Surrogate-model predictions

C2/m Pt3Si(110) on P4/mmm CoPt(001) | ML-r²SCAN+rVV10 | work of separation 4.27 J/m²
Ti-ended Ti2AlN(0001)–AgMg(110) interface | ML-r²SCAN+rVV10 (remark: this method has passed no lab check, and failed one on pairs that react) | work of separation 3.29 J/m²
TlBr(110) on top of ZrOS(100) | ML-r²SCAN+rVV10 | work of separation 1.22 J/m²
Ru(0001) on top of Al2Ge2O7(100) | ML-r²SCAN+rVV10 (remark: this method failed a lab check: work of separation) | work of separation 1.26 J/m²
Y-ended YB2(0001)–Pt(111) interface | ML-r²SCAN+rVV10 (remark: this method has passed no lab check, and failed one on pairs that react) | work of separation 4.83 J/m²
Hf(10-10) on top of ZnO2H2(001) | ML-r²SCAN+rVV10 (remark: this method failed a lab check: work of separation) | work of separation 2.81 J/m²
Ca2Si(011) on top of Cu2GeS3(010) | ML-r²SCAN+rVV10 | work of separation 1.73 J/m²
K2HgO2(110) on top of Cs2TeCl6(110) | ML-r²SCAN+rVV10 | work of separation 0.21 J/m²